Crystal	Functional	Density [g/cc]
amorphous GeSrON (31.7 at.% Ge, 3.9 at.% Sr, 58.6 at.% O and 5.8 at.% N)	an ML model of a learned potential	3.65
amorphous silicon scandium yttrium oxide (Sc/(Si+Sc+Y) = 0.27, Y/(Si+Sc+Y) = 0.23)	an ML model of a learned potential	3.38
amorphous LaScTaON (29.4 at.% La, 9.4 at.% Sc, 2 at.% Ta, 50.9 at.% O and 8.3 at.% N)	an ML model of a learned potential	5.62
amorphous Se-Ge-S-Ga (27 at.% Ge, 18 at.% S and 12 at.% Ga, balance Se)	an ML model of a learned potential	4.13
amorphous HfSiON (19.8 at.% Hf, 16.8 at.% Si, 43.7 at.% O and 19.7 at.% N)	an ML model of a learned potential	4.90
amorphous aluminum silicon yttrium oxide (Si/(Al+Si+Y) = 0.32, Y/(Al+Si+Y) = 0.21)	an ML model of a learned potential	3.21
amorphous yttrium silicon strontium oxide (Si/(Y+Si+Sr) = 0.43, Sr/(Y+Si+Sr) = 0.13)	an ML model of a learned potential	3.99
amorphous Si-As-Ge-O (14 at.% As, 13 at.% Ge and 10 at.% O, balance Si)	an ML model of a learned potential	3.82
amorphous Si84Y16 oxynitride with 22% N	an ML model of a learned potential	2.91
amorphous Se-Ge-Al (24 at.% Ge and 11 at.% Al, balance Se)	an ML model of a learned potential	3.96
amorphous LaSiYON (17.4 at.% La, 15 at.% Si, 7.1 at.% Y, 47.8 at.% O and 12.7 at.% N)	an ML model of a learned potential	4.99
amorphous Sb19Si8Se68As5	an ML model of a learned potential	4.50
amorphous silicon strontium oxide (Si₀.₉₇Sr₀.₀₃O₁.₉₇)	an ML model of a learned potential	2.25
amorphous As58Ge14S28	an ML model of a learned potential	3.88
amorphous LaSiON (21.7 at.% La, 18.5 at.% Si, 40 at.% O and 19.7 at.% N)	an ML model of a learned potential	5.00
amorphous Si35Ga15Se38Te12	an ML model of a learned potential	3.88
amorphous SiTaON (35.8 at.% Si, 1.5 at.% Ta, 37.6 at.% O and 25.1 at.% N)	an ML model of a learned potential	2.91
amorphous As-Se-Ge-Sb (27 at.% Se, 12 at.% Ge and 11 at.% Sb, balance As)	an ML model of a learned potential	4.73
amorphous Se-Sb-Ge-As (16 at.% Sb, 11 at.% Ge and 6 at.% As, balance Se)	an ML model of a learned potential	4.55
amorphous As47Si11Te35Se7	an ML model of a learned potential	4.71
amorphous SiYON (28.5 at.% Si, 7.6 at.% Y, 55 at.% O and 8.9 at.% N)	an ML model of a learned potential	2.98
amorphous As70La26Y4 oxynitride with 14% N	an ML model of a learned potential	4.72
amorphous Te-Ge-Si-S (13 at.% Ge, 6 at.% Si and 4 at.% S, balance Te)	an ML model of a learned potential	5.14
amorphous silicon lanthanum scandium oxide (La/(Si+La+Sc) = 0.18, Sc/(Si+La+Sc) = 0.14)	an ML model of a learned potential	3.20